Q: What does ML-r2SCAN with HSE06 band edges give for Hf3Ge2 on GaN(0001) (remark: this method failed a lab check)?
A: The n-type SBH is 0.4 eV.

Task: estimate the ML-r2SCAN+rVV10 result for Ta(110) on TaN-terminated tungsten carbide-structured TaN(101̄1) (remark: this method failed a lab check).
Answer: W_sep 4.3 J m-2

Q: What does ML-r²SCAN give for a (0001) slab of PbTiO₃ [R3̄, no. 148]?
A: The ionization potential (IP) is 4.8 eV.

Task: estimate the ML-r2SCAN, quasi-harmonic to first order result for ScTi2Nb10PtN4O [P1].
Answer: mean linear thermal expansion coefficient at 300 K from r2SCAN 6 ppm/K

Q: What does ML-r²SCAN give for the largely disordered Sc₃W–SiO₂ interface (remark: a learned potential made the glass; this method failed a lab check)?
A: The effective workfunction Φ_eff is 3.3 eV.

Task: estimate the ML-r2SCAN+rVV10 result for Y₄GePt₂Se₁₀ [Fmmm, no. 69].
Answer: bulk elastic modulus 61 GPa

Task: estimate the ML-r²SCAN result for a (111) slab of K₂EuTa₅O₁₅ [Pbam, no. 55] (from the bulk band edges).
Answer: ionization potential (IP) 6.1 eV

Q: What does ML-r2SCAN+rVV10 with HSE06 band edges give for F-43m TiCoSb(100) on P-3m1 MgBr2(0001)?
A: The valence band step from MgBr₂ to TiCoSb is 4.2 eV.